Machine-learning estimates, not calculations

We ran surrogate r2SCAN+rVV10 on P63/mmc Ta4AlC3(0001) on top of P-3m1 CaZn2P2(0001) (remark: this method failed a lab check: work of separation) and found that its interfacial work of separation is 2.58 J m-2.